Neural-network predictions (not calculations).

According to ML-r2SCAN, Nb₉Ti₂₇As₄₀ (No. 225) has a bulk modulus of 129 GPa.
At the ML-PBEsol level, Ti3AlFe6B2C (Cmcm) shows a bulk modulus of 238 GPa.
According to ML-r2SCAN, Y2Zr2Ni2Ge7 (P2/m) has a bulk modulus of 112 GPa.
At the ML-r2SCAN level, Hg₂NiO₂Cl₂ (No. 127) shows a bulk modulus of 66 GPa.